# Output of a DFT surrogate for real and hypothetical materials (not first-principles results)

compound; space group; case; theory; remark; result
a-Al0.54B0.25Hf0.21O1.605; -; -; ML-r2SCAN+rVV10; a learned potential made the glass; tensile modulus 129 GPa
HfNb4N3; I4/mmm, No. 139; (107) facet; ML-GGA-PBEsol; -; surface formation energy 2.38 J/m^2
NbN/GaAs(100); -; -; ML-r²SCAN; -; interfacial energy 0.59 J/m^2
a-Al0.33Te0.31Se0.36; -; -; ML-r2SCAN+rVV10; a learned potential made the glass; tensile modulus 27.8 GPa
Hf7TlGe3IrPd3; F-43m, No. 216; -; ML-r²SCAN; -; incompressibility 145 GPa
Ca4Ti5Ge4O22; C2/m, No. 12; (100) facet, from the bulk band edges; ML-r2SCAN+U; -; ionization potential (IP) 7.10 eV
Mg2Zr2Zn; I4/mmm; -; ML-r²SCAN; -; ħω_p 3.83 eV
largely disordered Tc in contact with amorphous HfO2, with 4.5 interfacial O atoms per nm²; -; -; ML-r²SCAN; a learned potential made the glass; work of adhesion W_ad for rigid separation 2.53 J/m^2
Hf(0001)/single-layer BiOCl contact; -; -; ML-r2SCAN+rVV10 with HSE06 band edges; this method failed a lab check; n-type barrier height 0.33 eV
pyrochlore praseodymium ruthenate; -; one praseodymium and one ruthenium atom with their lattice sites swapped, charge: 0; ML-r²SCAN; -; total energy change on exchanging the positions of two nearby atoms 3.20 eV
Sr3Bi4Sb2O18; P321, No. 150; -; ML-r2SCAN+rVV10; -; effective mass of holes 8.5 mₑ
Ba3Ca3In2P8Ru2; P4/nmm, No. 129; -; ML-r²SCAN; -; G 29.4 GPa
Zr8SbPt5Cu3Pb8; R3m, No. 160; -; ML-GGA-PBEsol; -; incompressibility 121 GPa
PdZn; P63/mmc, No. 194; (10-11) facet; ML-r²SCAN; -; WF 4.47 eV
amorphous As34Ti33Ta21La12 oxide; -; -; ML-r²SCAN; a learned potential made the glass; formation energy per atom (ΔE_f) -2.66 eV per atom
CaMgPt2Al; I-4m2, No. 119; -; ML-r²SCAN; -; ħω_p 5.55 eV
Sn(100) on an olivine-type Mg2SiO4(100) substrate; -; -; ML-r2SCAN+rVV10 with HSE06 band edges; -; n-type barrier height 3.54 eV
SmV2O6(IO3); C2/m; -; ML-HSE06; 4f levels left out; predicted E_gap 4.01 eV
In0.375Ga0.625As0.4375Sb0.5625–Zn0.3125Mg0.6875S0.25Se0.75 heterointerface (substrate: GaAs(001)); -; -; ML-HSE06 with spin–orbit coupling; this method failed a lab check; barrier height for electrons going from In0.375Ga0.625As0.4375Sb0.5625 to Zn0.3125Mg0.6875S0.25Se0.75 0.37 eV
Pm-3m NdZn(110) on Fm-3m KF(100), fit 2; -; -; ML-r2SCAN+rVV10 with HSE06 band edges; "this method failed a lab check; 4f levels left out"; n-type barrier height 1.08 eV
SrMg3Ga; Pm, No. 6; -; ML-r²SCAN; -; predicted E_gap 0.00 eV
amorphous Ga27Ge14As59; -; -; ML-r2SCAN+rVV10; a learned potential made the glass; formation energy per atom (E_form) -0.15 eV per atom
K3Rh2IrSe6; C2/m, No. 12; -; ML-r²SCAN; -; low-frequency dielectric constant 13.0
Sr6SiGe2Bi2; Pmma, No. 51; (001) facet; ML-r²SCAN; -; WF 2.60 eV
Sc12B3CSe4F4; P21/m, No. 11; -; ML-r²SCAN; -; incompressibility 93 GPa
Sc2RuIn2; I4/mmm, No. 139; -; ML-r²SCAN; -; ħω_p 4.15 eV
La2Yb2Te5; C2/m, No. 12; -; ML-r2SCAN+rVV10; -; formation energy from the elements -1.79 eV per atom
SiSe2O6; I41/a, No. 88; O(i); ML-r2SCAN with HSE06 band edges; further charges may be stable; (1+/0) thermodynamic transition level above the valence band edge 1.10 eV
amorphous strontium germanium tantalum oxynitride (Ge/(Sr+Ge+Ta) = 0.34, Ta/(Sr+Ge+Ta) = 0.22, N/(N+O) = 0.37); -; -; ML-HSE06; a learned potential made the glass; predicted gap with tail states 3.57 eV
ThZrCo5Pt3Au; I4mm; -; ML-r²SCAN; -; incompressibility 169 GPa
amorphous Si40Ba32Al17B11 oxynitride with 24% N; -; -; ML-r2SCAN+rVV10; a learned potential made the glass; mass density 3.79 g/cm^3
GaGeO3; P-31m, No. 162; -; ML-GW (G0W0@r2SCAN); -; predicted E_gap 4.74 eV